Rough figures, taken from calculations and perturbed at random

approximate HSE06 run on diamond cubic Si in Fd-3m, silicon vacancy finished: ε(+2/+1) referenced to the valence band edge = 0.05 eV
approximate HSE06 run on α-quartz SiO2, C_O-N_O complex (remark: C_O–N_O(+3) may not be converged; the host may rearrange around C_O–N_O(+3)) finished: transition level for +3/+1 relative to the VBM = 0.91 eV
approximate HSE06 run on monoclinic ZrO2, O vacancy finished: ε(0/-1) above the valence band maximum = 4.71 eV
approximate HSE06 run on bulk 2H-MoS2, one Ti atom in place of a host Mo atom as a nearest neighbour of an empty S lattice site finished: position of the -1/-2 level above the VBM = 1.14 eV
approximate HSE06 run on HfZrO4 in Pc, Sc-on-Hf substitution next to the F-on-O substitution, an ordered alloy finished: ε(+1/0) − E_V = 0.83 eV
approximate HSE06 run on 4H-SiC, Be substituting for Si and the S_C substitutional defect on neighbouring sites finished: thermodynamic charge transition level (+1/0) from the valence band = 0.07 eV
approximate HSE06 run on bulk 2H-WSe2, Nb_W-V_W pair finished: E(-1/-2) − E_VBM = 0.6 eV
approximate HSE06 run on monoclinic HfO2 in P21/c, N on the O site finished: transition level above valence band (+2/-1) = 2.2 eV
approximate HSE06 run on α-Al2O3, nearest-neighbor pair of a vacant O site and F at an O site (remark: F_O–v_O(-2) has rearranged away from the named sites; at or just beyond a band edge in HSE06) finished: thermodynamic charge transition level (-2/-3) from the valence band = 7.79 eV
approximate HSE06 run on bixbyite In2O3, H_i defect as a nearest neighbour of a single C atom replacing O (remark: the host may rearrange around C_O–H_i(+5); C_O–H_i(+5) may not be converged; the host may rearrange around C_O–H_i(+3)) finished: ε(+5/+3) referenced to the valence band edge = 1.32 eV
approximate HSE06 run on hafnon (HfSiO4), N at a site normally held by O immediately neighbouring one Y atom in place of a host Hf atom finished: transition level above valence band (0/-1) = 2.24 eV
approximate HSE06 run on CaF2 in Fm-3m, Y-on-Ca substitution in the first coordination shell of the Y-on-Ca substitution (remark: the host may rearrange around Y_Ca–Y_Ca(-1); the host may rearrange around Y_Ca–Y_Ca(-2)) finished: (-1/-2) level measured from the valence band maximum = 9.1 eV
approximate HSE06 run on rhombohedral LaAlO3, nearest-neighbour pair of a vacant O site and Ca at a site normally held by La finished: 0/-1 level, VBM-referenced = 4.55 eV
approximate HSE06 run on wurtzite AlN in P63mc, Ge on Al's site next to a vacancy of N (remark: Ge_Al–v_N(-4) may not be converged; a lower state of Ge_Al–v_N(-3) may be missing) finished: -3/-4 thermodynamic level (from VBM) = 5.33 eV
approximate HSE06 run on beta-Ga2O3 in C2/m, complex of substitutional C on the O sublattice and an In atom occupying a Ga site finished: transition level above valence band (-1/-2) = 4.09 eV
approximate HSE06 run on wurtzite GaN in P63mc, complex of Sc substituting for Ga and a vacant N site finished: transition level above valence band (0/-1) = 3.39 eV